Q: What does ML-HSE06 + spin-orbit coupling give for the GaSb0.625As0.375/AlSb heterojunction on In0.25Ga0.75Sb(001) (remark: this method failed a lab check)?
A: The hole barrier from the first layer into the second is 0.46 eV.

Q: What does ML-HSE06 + spin-orbit coupling give for the Ga0.875Al0.125As/GaP0.0625As0.9375 heterojunction on GaAs(001) (remark: this method failed a lab check)?
A: The hole barrier from the first layer into the second is -0.05 eV.

Q: What does ML-HSE06 + spin-orbit coupling give for the GaSb0.75As0.25/In0.5Al0.25Ga0.25As heterojunction on InAs(001) (remark: this method failed a lab check)?
A: The hole barrier from the first layer into the second is 0.51 eV.

Q: What does ML-HSE06 + spin-orbit coupling give for the GaSb0.625As0.375/GaSb0.9375As0.0625 heterojunction on In0.75Al0.25As(001) (remark: this method failed a lab check)?
A: The hole barrier from the first layer into the second is -0.20 eV.

Q: What does ML-HSE06 + spin-orbit coupling give for GaAs/Al0.625Ga0.375As0.8125Sb0.1875 on GaAs(001) (remark: this method failed a lab check)?
A: The hole barrier from the first layer into the second is 0.00 eV.

Q: What does ML-HSE06 + spin-orbit coupling give for the MgSe0.875S0.125/Cd0.9375Zn0.0625Se heterojunction on InP(001) (remark: this method failed a lab check)?
A: The hole barrier from the first layer into the second is -0.94 eV.

Q: What does ML-HSE06 + spin-orbit coupling give for InP/In0.5625Ga0.4375As on InAs(110) (remark: this method failed a lab check)?
A: The hole barrier from the first layer into the second is -0.39 eV.

Q: What does ML-HSE06 + spin-orbit coupling give for the MgSe0.75S0.25/GaP heterojunction on GaAs(001) (remark: this method failed a lab check)?
A: The hole barrier from the first layer into the second is -1.51 eV.

Q: What does ML-HSE06 + spin-orbit coupling give for the Ga0.9375In0.0625Sb/GaP0.875As0.125 heterojunction on Al0.1875Ga0.8125As(001) (remark: this method failed a lab check)?
A: The hole barrier from the first layer into the second is 1.37 eV.

Q: What does ML-HSE06 + spin-orbit coupling give for the Ga0.8125In0.1875As/Al0.4375Ga0.5625As0.8125Sb0.1875 heterojunction on GaAs(110) (remark: this method failed a lab check)?
A: The hole barrier from the first layer into the second is 0.00 eV.

Task: estimate the ML-HSE06 + spin-orbit coupling result for the Mg0.3125Hg0.6875Se/AlSb heterojunction on ZnTe(001) (remark: this method failed a lab check).
Answer: hole barrier from the first layer into the second -0.83 eV

Task: estimate the ML-HSE06 + spin-orbit coupling result for the Ga0.5In0.5As/Ga0.5Al0.5As heterojunction on In0.375Ga0.625As(001) (remark: this method failed a lab check).
Answer: hole barrier from the first layer into the second 0.20 eV

Task: estimate the ML-HSE06 + spin-orbit coupling result for the GaAs/InP0.375As0.625 heterojunction on In0.5Ga0.5As(001) (remark: this method failed a lab check).
Answer: hole barrier from the first layer into the second 0.18 eV

Task: estimate the ML-HSE06 + spin-orbit coupling result for the CdSe/Al0.625In0.375As heterojunction on InP(001) (remark: this method failed a lab check).
Answer: hole barrier from the first layer into the second -0.49 eV

Q: What does ML-HSE06 + spin-orbit coupling give for the In0.5Ga0.5As0.25P0.75/GaP0.125As0.875 heterojunction on GaP0.9375Sb0.0625(001) (remark: this method failed a lab check)?
A: The hole barrier from the first layer into the second is -0.22 eV.

Q: What does ML-HSE06 + spin-orbit coupling give for In0.125Al0.125Ga0.75As/Hg0.6875Cd0.3125S0.6875Te0.3125 on GaAs(001) (remark: this method failed a lab check)?
A: The hole barrier from the first layer into the second is -0.06 eV.

Task: estimate the ML-HSE06 + spin-orbit coupling result for the CdTe/MgTe0.75Se0.25 heterojunction on CdTe(001) (remark: this method failed a lab check).
Answer: hole barrier from the first layer into the second 0.65 eV

Q: What does ML-HSE06 + spin-orbit coupling give for the ZnTe0.375S0.625/AlP0.75As0.25 heterojunction on GaAs(001) (remark: this method failed a lab check)?
A: The hole barrier from the first layer into the second is 0.26 eV.

Q: What does ML-HSE06 + spin-orbit coupling give for CdSe/In0.5Al0.5As on AlSb(110) (remark: this method failed a lab check)?
A: The hole barrier from the first layer into the second is -0.74 eV.

Q: What does ML-HSE06 + spin-orbit coupling give for the Ge/Cd0.25Mg0.75S0.9375Te0.0625 heterojunction on GaAs0.4375Sb0.5625(110) (remark: this method failed a lab check)?
A: The hole barrier from the first layer into the second is 2.17 eV.

Task: estimate the ML-HSE06 + spin-orbit coupling result for the Ga0.5Al0.5As/Al0.9375Ga0.0625As0.5P0.5 heterojunction on In0.3125Al0.6875P(001) (remark: this method failed a lab check).
Answer: hole barrier from the first layer into the second 0.54 eV

Task: estimate the ML-HSE06 + spin-orbit coupling result for the Mg0.25Cd0.75Se/Zn0.125Mg0.875S0.9375Te0.0625 heterojunction on MgSe0.9375Te0.0625(001) (remark: this method failed a lab check).
Answer: hole barrier from the first layer into the second 0.42 eV

Q: What does ML-HSE06 + spin-orbit coupling give for the In0.1875Al0.75Ga0.0625P/Ga0.8125Al0.1875As heterojunction on GaAs(001) (remark: this method failed a lab check)?
A: The hole barrier from the first layer into the second is -0.72 eV.

Q: What does ML-HSE06 + spin-orbit coupling give for the Al0.5Ga0.5As0.125P0.875/GaP0.625As0.375 heterojunction on GaAs(001) (remark: this method failed a lab check)?
A: The hole barrier from the first layer into the second is -0.38 eV.